Estimated by a model fitted to DFT

{"compound": "ferroelectric orthorhombic hafnium(IV) oxide", "system": "sulfur replacing oxygen neighboring silicon replacing hafnium", "method": "ML-HSE06", "remark": "shallow levels aren't counted", "transition level ε(8+/6+) measured from the VBM [eV]": 0.5}
{"compound": "bixbyite diindium trioxide", "system": "oxygen on the indium site neighboring interstitial lithium", "method": "estimated HSE06", "remark": "shallow levels aren't counted", "transition level ε(1+/0) measured from the VBM [eV]": 1.74}
{"compound": "α-aluminum(III) oxide", "system": "arsenic replacing oxygen neighboring an oxygen monovacancy", "method": "ML-estimated HSE06", "remark": "shallow levels aren't counted", "transition level ε(3+/2+) measured from the VBM [eV]": 1.85}
{"compound": "4H-SiC", "space_group": "P63mc", "system": "Cl on C's site next to K on Si's site", "method": "ML-predicted HSE06", "remark": "shallow levels aren't counted", "transition level ε(2+/1+) measured from the VBM [eV]": 0.84}
{"compound": "hexagonal gallium mononitride", "system": "carbon replacing gallium neighboring calcium replacing gallium", "method": "ML-predicted HSE06", "remark": "shallow levels aren't counted", "transition level ε(1+/0) measured from the VBM [eV]": 0.83}
{"compound": "HfZrO4", "space_group": "Pc", "system": "Sr on Hf's site next to a vacancy of Zr, an ordered alloy", "method": "surrogate HSE06", "remark": "shallow levels aren't counted", "transition level ε(4-/6-) measured from the VBM [eV]": 2.51}
{"compound": "zircon-type hafnium(IV) silicate", "system": "silver replacing silicon neighboring boron replacing silicon", "method": "ML-estimated HSE06", "remark": "shallow levels aren't counted", "transition level ε(2-/3-) measured from the VBM [eV]": 2.66}
{"compound": "diamond cubic elemental silicon", "space_group": "No. 227", "system": "substitutional nitrogen impurity neighboring a native silicon interstitial", "method": "surrogate HSE06", "remark": "shallow levels aren't counted", "transition level ε(1+/1-) measured from the VBM [eV]": 0.66}
{"compound": "wurtzite aluminium nitride", "space_group": "No. 186", "system": "beryllium replacing aluminum neighboring interstitial sodium", "method": "ML-HSE06", "remark": "shallow levels aren't counted", "transition level ε(1+/0) measured from the VBM [eV]": 0.38}
{"compound": "α-quartz silicon(IV) oxide", "space_group": "No. 154", "system": "carbon replacing oxygen neighboring interstitial nitrogen", "method": "ML-HSE06", "remark": "shallow levels aren't counted", "transition level ε(1+/0) measured from the VBM [eV]": 3.53}
{"compound": "tetragonal germanium(IV) oxide", "system": "calcium replacing germanium neighboring tellurium replacing oxygen", "method": "estimated HSE06", "remark": "shallow levels aren't counted", "transition level ε(1-/2-) measured from the VBM [eV]": 2.42}
{"compound": "baddeleyite (zirconium(IV) oxide)", "system": "phosphorus replacing zirconium neighboring selenium replacing oxygen", "method": "surrogate HSE06", "remark": "shallow levels aren't counted", "transition level ε(1-/3-) measured from the VBM [eV]": 4.85}